1. Si1−xGex (x = 0.90625)/InxGa1−xAs (x = 0.0625) interface, coherently strained to (001)-oriented In0.9375Al0.0625P: ML-HSE06+SOC (remark: this method failed a lab check) hole barrier from the first layer into the second 0.48 eV
2. Si1−xGex (x = 0.40625)/Si1−xGex (x = 0.5) interface, coherently strained to (001)-oriented Si0.875Ge0.125: ML-HSE06+SOC (remark: this method failed a lab check) electron barrier from the first layer into the second 0.04 eV
3. ZrC(100)/ML GaSe contact: ML-r²SCAN+rVV10 with HSE06 band edges (remark: this method failed a lab check) electron barrier 0.51 eV
4. rhombohedral BSbO3 [R-3, rhombohedral]: ML-r²SCAN+rVV10 bulk modulus 34.2 GPa
5. Na2GeIrO6 [P21/c], at 300 K: ML-r²SCAN+U isotopically pure lattice thermal conductivity 6.8 W/(m K)
6. AlxGa1−xAs (x = 0.125)/GaAs1−xPx (x = 0.0625) interface, coherently strained to (001)-oriented InP: ML-HSE06+SOC (remark: this method failed a lab check) hole barrier from the first layer into the second -0.06 eV
7. monoclinic YTaO4 [P2/c, monoclinic], Cl substitutional on O (Cl(O)): ML-r²SCAN with HSE06 band edges (remark: further charges may be stable) transition level above valence band (+1/0) 4.64 eV
8. AuIn2(111)/ML arsenene contact: ML-r²SCAN+rVV10 with HSE06 band edges (remark: this method failed a lab check) electron barrier 0.66 eV
9. monoclinic AgSnO(AsO4) [C2/c, monoclinic]: ML-r²SCAN electron effective mass 0.32 m_e
10. CuZn(110) in contact with SnO2-terminated BaSnO3(001): ML-r²SCAN+rVV10 with HSE06 band edges electron barrier -0.03 eV
11. Ir [Fm-3m], dilute Cu solute: ML-r²SCAN heat of solution from its element 0.48 eV
12. Mg2RuGe2 [Pnnm]: ML-r²SCAN plasma frequency 3.53 eV
13. AlAs1−xSbx (x = 0.5625)/InAs1−xPx (x = 0.625) interface, coherently strained to (001)-oriented InP: ML-HSE06+SOC (remark: this method failed a lab check) hole barrier from the first layer into the second 0.26 eV
14. cubic Li2BaGeO4 [F-43m, cubic]: ML-r²SCANh (remark: without LO-TO splitting) highest zone-center phonon 762 cm-1
15. Mg(0001) in contact with ZrSiO4(101): ML-r²SCAN+rVV10 (remark: this method failed a lab check) work of separation 1.05 J/m²
16. triclinic C8H22Al2F2N2O8P2 [P-1, triclinic]: ML-r²SCAN+rVV10 electron effective mass 1.07 m_e